Machine-learning estimates for real and hypothetical materials (not first-principles results).

| Compound | Space group | System | Theory | Remark | Result |
|---|---|---|---|---|---|
| amorphous SrSiScYOxNy (Sr:Si:Sc:Y = 47:38:11:4, O:N = 94:6) | - | - | ML-DFT (r2SCAN) | a learned potential made the glass | energy of formation -3.15 eV/atom |
| Sc12Bi17Te17Ru12 | Cm, No. 8 | (010) facet | ML-DFT (r2SCAN) | - | surface formation energy 0.71 J/m^2 |